| Formula | Symmetry | Method | Bulk modulus K [GPa] |
|---|---|---|---|
| ordered Li₂CaAl₀.₅In₀.₅ | P4/mmm | ML-r2SCAN+rVV10 | 29 |